{"formula": "CrLa2O4", "sg": "I41/a", "xc": "ML-DFT-HSE06", "optical anisotropy Δn": 0.052}
{"formula": "Ba7HfMg2H12O17", "sg": "P-1", "xc": "ML-r²SCAN and HSE06", "optical anisotropy Δn": 0.020}
{"formula": "NaYLiSe3", "sg": "Immm", "xc": "ML-DFT-HSE06", "optical anisotropy Δn": 0.499}
{"formula": "dysprosium oxide", "sg": "R-3c", "xc": "ML-DFT-HSE06", "optical anisotropy Δn": 0.048}
{"formula": "CaAs2F12", "sg": "P-1", "xc": "ML-r²SCAN, of the electrons alone, at long wavelengths", "optical anisotropy Δn": 0.007}
{"formula": "FeHfO3", "sg": "Pnma", "xc": "ML-r²SCAN+U and HSE06", "optical anisotropy Δn": 0.042}
{"formula": "strontium pyroantimonate weberite", "xc": "ML-DFT-r2SCAN", "optical anisotropy Δn": 0.019}
{"formula": "Zr9NbO20", "sg": "P1", "xc": "ML-DFT-HSE06", "optical anisotropy Δn": 0.074}